A fitted model's guesses (not calculations):

Compound, Symmetry, Functional, Estimated onset above band gap [eV]
monoclinic Na2ZnMn2O6, C2/m, ML-r2SCAN+U shifted to the HSE06 gap, 0.232
triclinic C22H32NiN4As2S4, P-1, ML-r2SCAN+rVV10 shifted to the HSE06 gap, 0.204
orthorhombic C15H15ClCuO3, Cmc21, ML-r2SCAN+rVV10 shifted to the HSE06 gap, 0.067
monoclinic InGaBr4, P2/c, ML-r2SCAN+rVV10 shifted to the HSE06 gap, 0.144
monoclinic Ti3V2Bi2W2O18, C2, ML-r2SCAN+U shifted to the HSE06 gap, 0.178
Cr3OsBr2F6, P-1, ML-r2SCAN shifted to the HSE06 gap, 0.062
monoclinic NaY3S5, C2/m, ML-r2SCAN shifted to the HSE06 gap, 0.711
triclinic Mg3BiAs, P-1, ML-r2SCAN+rVV10 shifted to the HSE06 gap, 0.402
tetragonal KReO2F4, P-421m, ML-r2SCAN+rVV10 shifted to the HSE06 gap, 0.016
monoclinic GeV2O7, C2/c, ML-r2SCAN shifted to the HSE06 gap, 0.184
rhombohedral K7Nb(SO4)6, R-3, ML-r2SCAN shifted to the HSE06 gap, 0.003
LiCsMnI4, I-4, ML-r2SCAN+U+rVV10 shifted to the HSE06 gap, 0.107